Summary
PtGeO3
ML-estimated formation enthalpy: -1.15 eV per atom